# Output of a DFT surrogate for real and hypothetical materials (not simulated directly)

According to ML-r2SCAN+rVV10, Ho6RhZn2 (space group P-62m) (remark: 4f levels left out) has a predicted energy gap of 0.00 eV.
At the ML-r2SCAN with hybrid band edges level, the a-SiO2/4H-SiC interface (remark: a learned potential made the glass; this method failed a lab check) shows a CBO (insulator relative to the semiconductor) of 3.11 eV.
At the ML-r2SCAN+rVV10 level, the (010) facet of CaMgS2 (space group Pmma) shows a surface energy σ of 0.63 J m⁻².
According to ML-r2SCAN and r2SCAN+rVV10, MgZnSeS (space group R3m) has an electronic part of the relative permittivity (εel) of 4.94.
According to ML-HSE06, CaAcMn2O6 (space group Cmmm) has a predicted energy gap of 0.00 eV.
At the ML-HSE06 with spin–orbit coupling level, the GeSn (Sn fraction 0.125)/Si0.65625Ge0.28125Sn0.0625 heterojunction, (001) orientation, at the in-plane lattice constant of Si0.375Ge0.625 (remark: this method failed a lab check) shows a barrier height for holes going from the first layer to the second layer of 0.77 eV.
According to ML-r2SCAN, MnAg2Ge4 (space group Cmmm) has a heat of formation of 0.16 eV per atom.
At the ML-HSE06 with spin–orbit coupling level, the AlAs/InAlP (In fraction 0.5625) heterojunction, (110) orientation, at the in-plane lattice constant of GaAs (remark: this method failed a lab check) shows a barrier height for electrons going from the first layer to the second layer of 0.03 eV.
At the ML-r2SCAN+rVV10 with HSE06 band edges level, KLaS2 (10-14) (R-3m) covered by Ti2AlC (0001) (P63/mmc) (remark: this method failed a lab check) shows an Ec − EF at the interface of 0.25 eV.
At the ML-r2SCAN level, the (100) facet of Ti3PdC (space group Pm-3m) shows a surface energy σ of 2.15 J m⁻².
At the ML-r2SCAN level, amorphous Al-Y-O (cation ratio Al:Y = 93:7) (remark: a learned potential made the glass) shows a predicted gap with tail states of 4.16 eV.
According to ML-r2SCAN, dimagnesium silicate (Mg2SiO4) (space group Pnma) has a direction-averaged coefficient of linear thermal expansion (CLTE) at 300 K of 9.1 ppm/°C.
At the ML-r2SCAN with HSE06 band edges level, rhodium incorporated on the cadmium sublattice in Cd4ZnSe5 (space group I-4) (in the growth environment that most promotes this defect) (remark: further charges may be stable) shows a midgap formation energy of 1.47 eV.
According to ML-r2SCAN, the (110) facet of Sc5Pd4 (space group P41212) has a r²SCAN adsorption energy of F of -3.23 eV.
At the ML-r2SCAN+rVV10 level, VNi3 (112) (I4/mmm) on a CsPbCl3 (100) (Pm-3m) substrate (remark: this method failed a lab check) shows an ideal work of separation of 1.08 J m⁻².
At the ML-r2SCAN level, the (110) facet of BaSbO3 (space group Fm-3m) shows a surface energy σ of 0.44 J m⁻².